Values estimated by a neural network

With ML-r2SCAN, we obtain for Ca4Sn5As in P-3c1 a predicted bandgap of 0.00 eV.
With ML-r2SCAN+rVV10, we obtain for the Tl(0001)/HfC(001) interface (remark: this method failed a lab check) an interface separation energy of 1.13 J m⁻².
Calculations on monoclinic manganese tungsten oxide (Mn2WO5) in #12 with ML-r2SCAN+U yield a ΔE_f of -2.12 eV/atom.
With ML-r2SCAN, we obtain for orthorhombic Cr-Ni-Pd-Au compound Cr6NiPd30Au3 in #65 a modulus of rigidity of 58 GPa.
Calculations on orthorhombic SbV (111) in #65 with ML-r2SCAN yield an electron work function of 4.47 eV.
With ML-HSE06 + spin-orbit coupling, we obtain for the Al0.875Ga0.125P0.6875Sb0.3125/Zn0.6875Mg0.3125S0.8125Te0.1875 heterojunction grown on GaAs0.0625P0.9375(001) (remark: this method failed a lab check) a ΔE_c (Zn0.6875Mg0.3125S0.8125Te0.1875 relative to Al0.875Ga0.125P0.6875Sb0.3125) of 0.38 eV.
Calculations on MoB on top of InAs(110) with ML-r2SCAN with HSE06 band edges (remark: this method failed a lab check) yield an n-type SBH of -0.57 eV.
Calculations on monoclinic KAgV2O4F4 in #4 with ML-HSE06 yield an optical dielectric constant of 3.33.
With ML-r2SCAN+rVV10 with HSE06 band edges, we obtain for a tellurium-on-lithium antisite (Te_Li) in monoclinic potassium lithium magnesium telluride (KLiMgTe2) in #10 (remark: further charges may be stable) a (0/−1) thermodynamic transition level above the valence band edge of 1.50 eV.
With ML-r2SCAN, we obtain for Li3La9O3(BO3)8 in P-62m (remark: without LO-TO splitting) a highest optical phonon frequency at Γ of 1386 cm^-1.
With ML-RPBE, we obtain for the (11-20) surface of PdCu6Sn in P-6m2 a RPBE-calculated adsorption energy E_ads for CO of -0.84 eV.
Calculations on monoclinic mercury vanadium sulfide (Hg5VS6) in #12 with ML-r2SCAN yield a predicted bandgap of 0.00 eV.
Calculations on the RuAl(110)–single-layer HfS2 interface with ML-r2SCAN+rVV10 yield an unrelaxed work of separation W_sep of 1.61 J m⁻².
Calculations on hexagonal Mo2SiC (10-11) in #194 with an ML model of the study of adsorption in HSE06+D4 (starting from r2SCAN's structures) yield an E_ads(N) from HSE06+D4 of -0.97 eV.
With ML-r2SCAN+rVV10, we obtain for the CuAu(101)/polar orthorhombic hafnia-structured ZrO2(210) interface (remark: this method failed a lab check) an interface separation energy of 1.02 J m⁻².
Calculations on Au3Sr on amorphous ZrO2 with ML-r2SCAN (remark: a learned potential made the glass; this method failed a lab check) yield a Φ_m,eff of 3.73 eV.
Calculations on triclinic calcium molybdenum scandium nitride (CaMo2Sc4N12) in #2 with ML-r2SCAN+U and HSE06 yield a total (electronic + ionic) dielectric constant of 19.3.
With ML-r2SCAN, we obtain for the (001) surface of orthorhombic bismuth calcium oxide (BiCaO4) in #63 a surface energy γ of 0.60 J m⁻².
With ML-HSE06, we obtain for monoclinic Li18Ta4Ni6S3N6O13 in #14 a predicted bandgap of 2.29 eV.
Calculations on P63/mmc Zr(10-10) deposited on Pm-3n Cr3Si(100) with ML-r2SCAN+rVV10 (remark: this method failed a lab check) yield a work of separation per unit area of 4.57 J m⁻².
With ML-r2SCAN and r2SCAN+rVV10, we obtain for monoclinic H10C9IN2Cl in #11 a total (electronic + ionic) dielectric constant of 4.48.
Calculations on rhombohedral La-Ni-Pt compound La3NiPt in #146 with ML-r2SCAN yield a predicted bandgap of 0.00 eV.
Calculations on Fm-3m Al(110) deposited on Fm-3m Se(110), lattice match 2 with ML-r2SCAN+rVV10 (remark: this method failed a lab check) yield a work of separation per unit area of 1.39 J m⁻².
Calculations on monoclinic MgZn2(AsO4)2 in #14 with ML-r2SCAN (remark: without LO-TO splitting) yield a highest optical phonon frequency at Γ of 919 cm^-1.
With ML-r2SCAN, we obtain for the Nb_Ge + Ge_Nb antisite pair in tetragonal niobium germanide (Nb3Ge2) in #127 (charge: 0) a formation energy of a close antisite pair of 3.53 eV.
With ML-r2SCAN, we obtain for a-Nb-Bi-Si-O (cation ratio Nb:Bi:Si = 55:41:4) (remark: a learned potential made the glass) a static relative permittivity ε_r of 26.7.
Calculations on Sc4MnFeO12 in P312 with ML-r2SCAN, quasi-harmonic to first order yield an average linear CTE at room temperature (r2SCAN) of 7.3 ppm/K.
With ML-r2SCAN+rVV10, we obtain for the (11-1) surface of monoclinic barium iridium sulfide (Ba3Ir2S6) in #15 (from the bulk band edges) a VBM depth below vacuum of 3.67 eV.
With ML-r2SCAN, we obtain for a neutral missing silicon atom (v_Si) in rhombohedral In3Si8BAs4 in #146 (Si-rich) a formation energy of 1.79 eV.
With ML-r2SCAN+rVV10, we obtain for a-Te-In-Ca (19 at.% In and 17 at.% Ca, balance Te) (remark: a learned potential made the glass) a formation energy E_f of -0.53 eV/atom.
With ML-r2SCAN with HSE06's shift, we obtain for a-Mg-Ta-Ga-O (cation ratio Mg:Ta:Ga = 50:28:22) (remark: a learned potential made the glass; this method failed a lab check) a predicted Tauc optical gap of 4.95 eV.
With ML-r2SCAN, we obtain for trigonal La-Mg-Cd-In compound LaMg4CdIn in #164 a ΔE_f of -0.24 eV/atom.